Estimates from a network trained on simulations for known or invented materials (not first-principles results)

Crystal  Functional  Remark  ε(0)
a-Lu₀.₇₂Hf₀.₂₈OxNy (N/(N+O) = 0.48)  ML-r²SCAN  a learned potential made the glass  20
a-Al₂O₃-P₂O₅-MgO (16.5 mol% MgO and 15.6 mol% P₂O₅, balance Al₂O₃)  ML-r²SCAN  a learned potential made the glass  7.4
a-Si₀.₉₄Zr₀.₀₆OxNy (N/(N+O) = 0.43)  ML-r²SCAN  a learned potential made the glass  6.5
amorphous W65Zr28B7 oxynitride with 44% N  ML-r²SCAN  a learned potential made the glass  19
amorphous Sr47B45Al8 oxide  ML-r²SCAN  a learned potential made the glass  9
a-Nb₀.₇Si₀.₃OxNy (N/(N+O) = 0.5)  ML-r²SCAN  a learned potential made the glass  22
amorphous Ir66Y26La8 oxide  ML-r²SCAN  a learned potential made the glass  17
amorphous Si44La21Ge20B15 oxide  ML-r²SCAN  a learned potential made the glass  8
non-crystalline 96SiO2-4TiO2 (mol%)  ML-r²SCAN  a learned potential made the glass  3.9
a-HfO₂-ZrO₂-Ta₂O₅ (32.6 mol% ZrO₂ and 5.3 mol% Ta₂O₅, balance HfO₂)  ML-r²SCAN  a learned potential made the glass  21
amorphous Ge20As10Si9Te61  ML-r²SCAN  a learned potential made the glass  20
a-S₃₂Sn₁₉Sr₃₉Te₁₀  ML-r²SCAN  a learned potential made the glass  19